Estimates for ideal, clean interfaces

We ran ML-r2SCAN+rVV10 on a film of AuSn(10-11) on Co2MnGa(110) and found that its work of separation is 2.38 J m⁻².
When a film of thorium mononitride (100) on magnesium dititanate (110) is calculated with ML-r2SCAN+rVV10 (remark: this method failed a lab check: work of separation), the work of separation is 2.31 J m⁻².